Estimates, from a fitted model

Columns: ML-estimated temperature of fusion [kelvins]; ML-estimated Young's modulus [GPa]
Li2ZnSiS4 is 1265, 57
K7YbSe5 is 1195, 27.4
Li8TiS6 is 1231, 65
PbBr4 is 394, 12.8
Mg4SiTe3 is 1390, 45.6
RbGe4 is 808, 58
BaPdF4 is 1176, 38.5
Mg2In is 733, 36.5
Ba6Na2Si4ZnS16 is 1407, 50
SrCo3Sn3IF13 is 833, 47.0
CsTl2Sn4Br11 is 590, 21.1
EuAl2TeSe3 is 1442, 49.2
Li2NaTbCl6 is 802, 31.3
Cd2Cu is 733, 77
F is 78.0, 8.9
TlSe2 is 677, 27.9
K0.35Cs0.65Cl is 888, 21.3
Ho3Al5O12 is 2259, 277
YSn is 1866, 106
GaV4O0.24S7.76 is 1579, 113
Sr1.2Eu0.8 is 986, 15.6
Sr0.64Ca0.36F2 is 1578, 91
CaPb is 1266, 41.2
Pt0.19Ir0.81 is 2383, 420
GdFe (Cmcm, no. 63) is 1312, 79
NiCo4Sn4 is 1237, 173
CoI3 is 564, 21.3
S3O2F10 is 189, 11.5
Na3LaI6 is 776, 16.2
Pd0.9Co0.1 is 1609, 163
Tl2WI6 (I4/mmm) is 738, 19.6
Cd3PtI6Br2 is 692, 22.8